We used a machine-learned model to estimate what the named method would give for every value below; these are not calculations or measurements. Some random noise has been added.

Question: For the interface between Sb(0001) and Re-terminated ReB$_{2}$(0001) containing 4.3e14 F atoms per square centimetre (remark: not checked against measurements), what is the relaxed work of separation in ML-predicted DFT-r2SCAN? Answer: 1.10 J m⁻².
The ML-predicted DFT-r2SCAN work of separation (relaxed separated slabs minus the joined interface, per unit area, with the impurity on its preferred side) for CuAu(101)/Zr-terminated ZrB$_{2}$(0001) with C at a coverage of 1/2 ML between film and substrate (remark: not checked against measurements) is 2.28 J m⁻².
[ML-predicted DFT-r2SCAN] The segregation energy for NiGe (MnP type) on Si(001) with an interstitial Zr atom at the interface (remark: an idealized interface) is -2.59 eV.
ML-predicted DFT-HSE06 | the Mg3InV complex in diamond-cubic Ge (Fd-3m) | cluster binding energy (isolated neutral vacancy and dopants minus the neutral cluster) | about 3.9 eV
The binding energy of the complex (neutral defects, isolated defects minus complex) that ML-predicted DFT-HSE06 assigns to Mn on Zr's site next to vanadium on Zr's site in monoclinic ZrO2 (P21/c) is 4.41 eV.
In ML-predicted DFT-HSE06, the pairing energy for neutral defects (isolated defects minus complex) associated with the (Va_Sb + Mg_Ga) complex in GaSb is 1.5 eV.
